These calculated values have been blurred a little, so none is exact

monoclinic hafnium dioxide, (N_{O} + H_{i}) complex by approximate HSE06 => ε(0/2−) − Ev 4.69 eV
wurtzite gallium mononitride, (As_{N} + Be_{Ga}) complex by approximate HSE06 (remark: As_N–Be_Ga can rearrange into a lower defect) => ε(0/−) − Ev 1.2 eV
monoclinic zirconium oxide, (V_{O} + V_{Zr}) complex by approximate HSE06 (remark: the host may rearrange around v_O–v_Zr(+1); the host may rearrange around v_O–v_Zr(0)) => ε(+/0) − Ev 1.92 eV